# Properties predicted by machine learning for possibly hypothetical materials (not simulated directly)

AuCuGaMgBa12 (I4/mmm) / ML-r²SCAN / formation energy: -0.14 eV per atom